Estimates for ideal, clean interfaces

| Crystal | Method | Remark | Result |
|---|---|---|---|
| film of Ti9Se2(010) on Cr3C(001) | ML-r2SCAN+rVV10 | - | work per unit area to separate the interface into two free surfaces 3.7 J/m2 |
| Na(110) on HfO2(001) (tetragonal zirconia structure) | ML-r2SCAN+rVV10 | this method failed a lab check: a work of adhesion's change between two substrates | reversible work per unit area to separate the interface into two free surfaces 0.8 J/m2 |
| C2/c Cu6Sn5(110) on Im-3m Ra(110) | ML-r2SCAN+rVV10 | - | work per unit area to separate the interface into two free surfaces 1.5 J/m2 |
| Im-3m K(100) on Pnma Sb2S3(100) | ML-r2SCAN+rVV10 | this method failed a lab check: work of separation | work per unit area to separate the interface into two free surfaces 0.8 J/m2 |
| film of LaGa2(10-12) on CsBr(110) | ML-r2SCAN+rVV10 | this method failed a lab check: work of separation | work per unit area to separate the interface into two free surfaces 0.6 J/m2 |
| film of SrGa4(103) on FeAl6(100) | ML-r2SCAN+rVV10 | - | work per unit area to separate the interface into two free surfaces 1.5 J/m2 |
| film of RbAlF4(001) on Ba2NF(10-14) | ML-r2SCAN+rVV10 | - | work per unit area to separate the interface into two free surfaces 0.2 J/m2 |
| film of FePt(101) on Ta2O5(110) | ML-r2SCAN+rVV10 | this method failed a lab check: work of separation | work per unit area to separate the interface into two free surfaces 0.9 J/m2 |
| film of MoN(10-10) on PrScO3(101) | ML-r2SCAN+rVV10 | this method failed a lab check: work of separation | work per unit area to separate the interface into two free surfaces 2 J/m2 |
| film of BaO2(110) on PbS(100) | ML-r2SCAN+rVV10 | - | work per unit area to separate the interface into two free surfaces 0.6 J/m2 |
| film of AlInAs2(100) [zincblende (110)] on RuIn3(101) | ML-r2SCAN+rVV10 | - | work per unit area to separate the interface into two free surfaces 1.5 J/m2 |
| I4/mmm K2MgH4(001) on P4/nmm PbClF(001) | ML-r2SCAN+rVV10 | - | work per unit area to separate the interface into two free surfaces 0.3 J/m2 |
| film of YOF(0001) on hexagonal MoS2(0001) | ML-r2SCAN+rVV10 | - | work per unit area to separate the interface into two free surfaces 0.3 J/m2 |
| film of PdSb2(110) on PdS(101) | ML-r2SCAN+rVV10 | this method failed a lab check: work of separation | work per unit area to separate the interface into two free surfaces 1.8 J/m2 |
| film of CoGa(111) on SiTe2(0001) | ML-r2SCAN+rVV10 | - | work per unit area to separate the interface into two free surfaces 2.1 J/m2 |
| film of Nb2C(100) on Ag2SeO4(001) | ML-r2SCAN+rVV10 | this method failed a lab check: work of separation | work per unit area to separate the interface into two free surfaces 4.2 J/m2 |
| P63/mmc Zn(0001) on P6/mmm AlB2(0001) | ML-r2SCAN+rVV10 | - | work per unit area to separate the interface into two free surfaces 1.4 J/m2 |
| film of Nb3Si(100) on YRh2(100) | ML-r2SCAN+rVV10 | - | work per unit area to separate the interface into two free surfaces 4.4 J/m2 |
| film of Nb21S8(100) on Pd2Si(0001) | ML-r2SCAN+rVV10 | - | work per unit area to separate the interface into two free surfaces 3.1 J/m2 |
| P-421c Pd4Se(100) on Pm-3m NdCd(100) | ML-r2SCAN+rVV10 | - | work per unit area to separate the interface into two free surfaces 4.5 J/m2 |
| film of TiGe2(111) on cubic C(110) | ML-r2SCAN+rVV10 | this method failed a lab check: work of separation | work per unit area to separate the interface into two free surfaces 3 J/m2 |
| Fd-3m C(100) on F-43m ZnS(100) | ML-r2SCAN+rVV10 | - | work per unit area to separate the interface into two free surfaces 3 J/m2 |
| film of CdCl2(0001) on Ag3AsS4(010) | ML-r2SCAN+rVV10 | - | work per unit area to separate the interface into two free surfaces 0.2 J/m2 |
| film of TaSb2(001) on BaF2(110) | ML-r2SCAN+rVV10 | this method failed a lab check: work of separation | work per unit area to separate the interface into two free surfaces 1 J/m2 |
| I41/amd Mo2N(001) on P6/mmm ZrB2(10-11) | ML-r2SCAN+rVV10 | - | work per unit area to separate the interface into two free surfaces 3.8 J/m2 |
| Al(111) on SnO2-terminated BaSnO3(001) (cubic perovskite type) | ML-r2SCAN+rVV10 | this method failed a lab check: a work of adhesion's change between two substrates | reversible work per unit area to separate the interface into two free surfaces 2.1 J/m2 |
| film of Sr2TiO4(001) on AlSb(100) | ML-r2SCAN+rVV10 | - | work per unit area to separate the interface into two free surfaces 1.1 J/m2 |
| I41md NbP(103) on P-3m1 SnS2(0001) | ML-r2SCAN+rVV10 | this method failed a lab check: work of separation | work per unit area to separate the interface into two free surfaces 0.3 J/m2 |
| Sr(111) on V-terminated V3Si(001) (A15 type) | ML-r2SCAN+rVV10 | this method has passed no lab check, and failed one on pairs that react | reversible work per unit area to separate the interface into two free surfaces 1.6 J/m2 |
| film of LaPt2(110) on LaAsTe(001) | ML-r2SCAN+rVV10 | this method failed a lab check: work of separation | work per unit area to separate the interface into two free surfaces 2 J/m2 |
| film of Zr(0001) on MgPd(111) | ML-r2SCAN+rVV10 | - | work per unit area to separate the interface into two free surfaces 3.3 J/m2 |
| Mg(0001) on HfSi2(101) (C49 type) | ML-r2SCAN+rVV10 | this method has passed no lab check, and failed one on pairs that react | reversible work per unit area to separate the interface into two free surfaces 1.8 J/m2 |